Surrogate-model predictions

1. Fd-3m Bi2Ir2O7(110) on Fm-3m BaF2(110): ML-predicted r²SCAN+rVV10 (remark: this method failed a lab check: work of separation) work of separation 0.78 J/m²
2. V3Sb(111) (Pm-3n) deposited on Ga(001) (Cmce): ML-predicted r²SCAN+rVV10 work of separation 3.21 J/m²
3. Pt2Si(100) (I4/mmm) deposited on BN(110) (F-43m): ML-predicted r²SCAN+rVV10 (remark: this method failed a lab check: work of separation) work of separation 1 J/m²
4. P4/mmm FePd(101) on F-43m VFeSb(110): ML-predicted r²SCAN+rVV10 (remark: this method failed a lab check: work of separation) work of separation 2.99 J/m²